Surrogate-model predictions for real and hypothetical materials

Calculations on MgPt<sub>2</sub>Al [P6/mmm] with ML-r2SCAN+rVV10 yield a shear modulus of 66 GPa.
With ML-r2SCAN+rVV10 with HSE06 band edges, we obtain for monolayer MoS2 on NiTe2 (remark: this method failed a lab check) an electron barrier of 0.54 eV.